ML estimates for known or invented materials (not first-principles results).

| crystal | symmetry | method | longitudinal speed of sound [km s⁻¹] |
|---|---|---|---|
| Li4La3Ag8 | C2/m, #12 | ML-r²SCAN | 3.3 |